# Properties predicted by machine learning for real and hypothetical materials (not first-principles results)

Calculations on 1L-ZrS2 in contact with In (101) with ML-r2SCAN+rVV10 with HSE06 band edges (remark: this method failed a lab check) yield an n-type SBH of 0.28 eV.
With ML-r2SCAN+rVV10 with HSE06 band edges, we obtain for 1L-SnSe in contact with NiAl (110) (remark: this method failed a lab check) an n-type SBH of 0.80 eV.
Calculations on 1L-α-In2Se3 (tetrahedral In down) in contact with Os (0001) with ML-r2SCAN+rVV10 with HSE06 band edges (remark: this method failed a lab check) yield an n-type SBH of 0.13 eV.
With ML-r2SCAN+rVV10 with HSE06 band edges, we obtain for 1L-ZrSe2 in contact with Ir (100) (remark: this method failed a lab check) an n-type SBH of 0.50 eV.
With ML-r2SCAN+rVV10 with HSE06 band edges, we obtain for 1L-ZrSe3 in contact with NiSi2 (111) (remark: this method failed a lab check) an n-type SBH of 0.35 eV.
Calculations on monolayer PdS2 on RhTe2 with ML-r2SCAN+rVV10 with HSE06 band edges (remark: this method failed a lab check) yield an n-type SBH of 0.96 eV.
Calculations on 1L-MoSe2 in contact with Ti (10-11) with ML-r2SCAN+rVV10 with HSE06 band edges (remark: this method failed a lab check) yield an n-type SBH of 0.88 eV.
Calculations on 1L-ZrSe2 in contact with TiC (100) with ML-r2SCAN+rVV10 with HSE06 band edges (remark: this method failed a lab check) yield an n-type SBH of 0.25 eV.